Values estimated by a neural network for possibly hypothetical materials

With ML-r²SCAN+rVV10, we obtain for a molybdenum (110)/ThH2-structured diplatinum silicide (112) stack (remark: this method failed a lab check) a work of separation of 4.24 J/m².
With ML-r²SCAN+rVV10, we obtain for a sodium (110)/scheelite-structured calcium molybdate (112) stack (remark: this method failed a lab check) a work of separation of 0.75 J/m².
Calculations on an indium (101)/CrB-structured yttrium monosilicide (010) stack with ML-r²SCAN+rVV10 (remark: this method failed a lab check) yield a work of separation of 1.60 J/m².
With ML-r²SCAN+rVV10, we obtain for a palladium (111)/TiAl-terminated antiperovskite-structured Ti3AlC (111) stack (remark: this method failed a lab check) a work of separation of 5.51 J/m².
Calculations on a CuZn (110)/Sr-terminated cubic perovskite-structured SrVO3 (001) stack with ML-r²SCAN+rVV10 (remark: this method failed a lab check) yield a work of separation of 0.97 J/m².
With ML-r²SCAN+rVV10, we obtain for a magnesium (0001)/wolframite-structured magnesium tungstate (010) stack (remark: this method failed a lab check) a work of separation of 0.67 J/m².
Calculations on a copper (111)/B-terminated aluminium diboride-structured hafnium diboride (0001) stack with ML-r²SCAN+rVV10 (remark: this method failed a lab check) yield a work of separation of 4.08 J/m².
Calculations on Cr(110) on Ga-ended Ti2GaC(0001) (211 MAX structure) with ML-r²SCAN+rVV10 (remark: this method failed a lab check) yield a work of separation of 3.63 J/m².